ML-HSE06 gives a native O interstitial in SnTl₄O₄ (P1̄, #2) (remark: further charges may be stable) a transition level ε(0/−) measured down from the CBM of 0.8 eV.
ML-r2SCAN with HSE06 band edges predicts that an O antisite on the K site in MgLaKTeO₆ (I4̄, #82) (remark: further charges may be stable) has a transition level ε(0/−) measured down from the CBM of 2.8 eV.
ML-r2SCAN with HSE06 band edges predicts that a Ga substitutional on Ge in Ge₅Si₁₁ (Cm, #8) (remark: further charges may be stable) has a transition level ε(0/−) measured down from the CBM of 1.0 eV.
ML-HSE06 predicts that a missing K atom in TlK₃Sb₂S₆ (P1̄, #2) (remark: further charges may be stable) has a transition level ε(0/−) measured down from the CBM of 2.0 eV.
ML-r2SCAN+rVV10 with HSE06 band edges gives a Cl substitutional on S in BaS₂ (C2/c, #15) (remark: further charges may be stable) a transition level ε(0/−) measured down from the CBM of 1.2 eV.
ML-HSE06 predicts that a C substitutional on N in MgSiN₂ (Pna2₁, #33) (remark: further charges may be stable) has a transition level ε(0/−) measured down from the CBM of 3.5 eV.
ML-r2SCAN with HSE06 band edges predicts that a La substitutional on F in BaGeF₆ (R3̄m, #166) (remark: further charges may be stable) has a transition level ε(0/−) measured down from the CBM of 1.8 eV.
ML-DD-RSH-CAM predicts that an Er antisite on the Cu site in CuErS₂ (Pnma, #62) (remark: further charges may be stable; 4f levels left out) has a transition level ε(0/−) measured down from the CBM of 0.2 eV.
ML-DD-RSH-CAM predicts that S vacancy in Ru2Te2SeS (P21) (remark: further charges may be stable) has a transition level ε(0/−) measured down from the CBM of 0.3 eV.
ML-r2SCAN with HSE06 band edges gives a missing O atom in spinel Rh₂ZnO₄ (remark: further charges may be stable) a transition level ε(0/−) measured down from the CBM of 0.5 eV.
ML-DD-RSH-CAM gives a missing Br atom in PdSe₆Br₂ (P1̄, #2) (remark: further charges may be stable) a transition level ε(0/−) measured down from the CBM of 0.8 eV.
ML-r2SCAN+rVV10 with HSE06 band edges predicts that a vanadium substitutional on Mo in MoWS₄ (P3̄m1, #164) (remark: further charges may be stable) has a transition level ε(0/−) measured down from the CBM of 1.2 eV.
ML-r2SCAN with HSE06 band edges predicts that a Li substitutional on Zn in CdZn₇K₈P₈ (P1̄, #2) (remark: further charges may be stable) has a transition level ε(0/−) measured down from the CBM of 1.4 eV.
ML-DD-RSH-CAM predicts that N on O's site in CsTaB2O6 (Pmn21) (remark: further charges may be stable) has a transition level ε(0/−) measured down from the CBM of 3.0 eV.
ML-HSE06 gives Zn on Sr's site in SrMg5Bi4 (P-3m1) (remark: further charges may be stable) a transition level ε(0/−) measured down from the CBM of 0.1 eV.